Machine-learning estimates, not calculations

crystal & functional & remark & work of separation [J m-2] \\
\hline
Hf$_{3}$AlN (001)/MoN (11$\bar{2}$0) stack & ML-predicted r2SCAN+rVV10 & - & 4.1 \\
Pm-3m Ti3InN(100) on P3121 Te(10-10) & ML-predicted r2SCAN+rVV10 & this method failed a lab check: work of separation & 2.8 \\
I41md NbAs(001) on P63/mmc Hf2S(0001) & ML-predicted r2SCAN+rVV10 & - & 4.4 \\
Ho (0001)/Ba$_{4}$Sb$_{2}$O (101) stack & ML-predicted r2SCAN+rVV10 & this method failed a lab check: work of separation & 1.2 \\
CdTe (110)/RbO (011) stack & ML-predicted r2SCAN+rVV10 & - & 0.3 \\
HoTl (100)/Bi (01$\bar{1}$2) stack & ML-predicted r2SCAN+rVV10 & - & 1.9 \\
Pd$_{3}$Sn (110)/LaRu$_{2}$ (100) stack & ML-predicted r2SCAN+rVV10 & - & 3.6 \\
Ti$_{5}$Si$_{3}$ (0001)/TiRe (111) stack & ML-predicted r2SCAN+rVV10 & - & 5.8 \\